Approximate values: calculated results with some random noise added.

Checked the approximate HSE06 hybrid DFT metastable trap level E_t − E_v (2+/+) for interstitial H paired with Sn replacing In in zincblende InP and got 0.81 eV.
Density functional theory with approximate HSE06 hybrid DFT puts the metastable acceptor ionization energy (0/−) for Y on Hf's site next to Y on Hf's site in HfZrO4 (Pc, an ordered alloy) at about 0.53 eV.
The metastable acceptor ionization energy (0/−) obtained with approximate r2SCAN meta-GGA for a vacancy of O next to a vacancy of Sc in cubic Sc2O3 (Ia-3) is about 0.71 eV.
For reference, the approximate HSE06 hybrid DFT metastable trap level E_t − E_v (−/2−) for As on Si's site next to As on Si's site in alpha-quartz SiO2 (P3221) (remark: the host may rearrange around As_Si–As_Si(-2)) is 4.52 eV.
The approximate HSE06 hybrid DFT number for the metastable trap level E_t − E_v (+/0) of Nb replacing Zr paired with Ge replacing Zr in monoclinic ZrO₂ is about 4.10 eV.
Result for Cl on O's site next to Cl on O's site in α-Al2O3 (R-3c), approximate HSE06 hybrid DFT level, metastable trap level E_t − E_v (2+/+): 7.1 eV.
For interstitial H paired with a vacancy on the O sublattice in ZrHfO₄ (#7, ordered arrangement of the alloy atoms) (remark: the atom fills the vacancy), the approximate r2SCAN meta-GGA metastable acceptor ionization energy (0/−) is 3.8 eV.
For a system consisting of Sn replacing Al in wurtzite AlN (#186), the approximate HSE06 hybrid DFT metastable trap level E_t − E_v (+/0) is about 4.92 eV.
The entry for Ta replacing Zr paired with Mg replacing Zr in monoclinic ZrO₂ (#14) records the approximate HSE06 hybrid DFT metastable acceptor ionization energy (0/−) as about 1.24 eV.
Going by approximate r2SCAN meta-GGA, the metastable trap level E_t − E_v (+/0) for interstitial Cu paired with Hf replacing Si in α-quartz SiO₂ should be about 4.87 eV.
Within the approximate r2SCAN meta-GGA approximation, the metastable trap level E_t − E_v (7+/6+) for Ti replacing Al paired with C replacing O in α-Al₂O₃ (#167) (remark: C_O–Ti_Al(+7) may not be converged; the host may rearrange around C_O–Ti_Al(+7)) takes the value about 0.14 eV.
For the metastable acceptor ionization energy (0/−) of Al replacing Zr paired with Al replacing Zr in ZrHfO₄ (#7, ordered arrangement of the alloy atoms) (remark: the host may rearrange around Al_Zr–Al_Zr(0)), approximate HSE06 hybrid DFT yields about 2.13 eV.
As for interstitial H paired with Hf replacing Si in α-quartz SiO₂ (#154), the metastable trap level E_t − E_v (+/0) with approximate HSE06 hybrid DFT comes out at 5.7 eV.
